Approximate values from a learned model for real and hypothetical materials (not first-principles results):

crystal & symmetry & case & functional & remark & transition level below conduction band (+1/0) [eV] \\
\hline
actinium gold selenide (AcAuSe$_3$) & #11 & Zr$_{Ac}$ & ML-DFT-HSE06 & further charges may be stable & 0.08 \\
ScSbSe$_3$ & #160 & Sc$_{Se}$ & ML-DD-RSH-CAM & further charges may be stable & 0.61 \\
NdPS & #62 & N$_{S}$ & ML-r2SCAN with HSE06 band edges & further charges may be stable; 4f levels left out & 0.55 \\
ordered In$_{0.5}$Al$_{0.5}$N & #122 & H$_{i}$ & ML-DFT-HSE06 & further charges may be stable & 0.03 \\